* TlYCu<sub>2</sub>F<sub>8</sub> in I422, tetragonal: ML-DFT-r2SCAN elastic shear modulus 22.7 GPa